Compound	Symmetry	Case	Theory	Remark	Result
ordered IrCd0.5Zn0.5	I4/mmm, No. 139	(001) surface plane	ML-DFT-r2SCAN	-	specific surface energy 1.60 J m⁻²
P21212 Pd7Se4(100) on Cmce Ta3I7(001)	-	-	ML-r²SCAN+rVV10	this method failed a lab check	ideal work of separation 0.59 J m⁻²
Pb3Ca3Sr2O2	R-3m, No. 166	-	ML-DFT-r2SCAN	-	bulk modulus K 47.6 GPa
GaLiGe2P4	I-42m, No. 121	O incorporated on the P sublattice, in the growth that favours it most	ML-r²SCAN+rVV10 with HSE06 band edges	further charges may be stable	formation energy (E_F = E_g/2) 2.83 eV